Crystal	Space group	Theory	Poisson's ratio ν
Bi<sub>2</sub>Pd<sub>2</sub>SeS	P2<sub>1</sub>3	ML-DFT (r2SCAN)	0.36
HfYFe	Imma	ML-DFT (r2SCAN)	0.31
SrPt<sub>5</sub>Si<sub>3</sub>	Cmcm	ML-DFT (r2SCAN)	0.36
Sc<sub>2</sub>Rh<sub>3</sub>Al	Cmmm	ML-DFT (r2SCAN)	0.30
YScCr2Ge2C	Cc	ML-DFT (r2SCAN)	0.22
HfNbGaN	P-3m1	ML-DFT (r2SCAN)	0.25
YAlAgF<sub>7</sub>	P4/ncc	ML-DFT (r2SCAN)	0.34
Sc<sub>5</sub>Pt<sub>4</sub>Zn	P4/mmm	ML-DFT (r2SCAN)	0.34
Au<sub>3</sub>YO<sub>6</sub>	P-1	ML-DFT (r2SCAN)	0.34
Ba2SrCa3Cu4Ge2	P4/mmm	ML-DFT (r2SCAN)	0.26
YTiCoAs2	P63mc	ML-DFT (r2SCAN)	0.26
BaCaGe<sub>21</sub>Se<sub>26</sub>	P-3	ML-r2SCAN+rVV10	0.24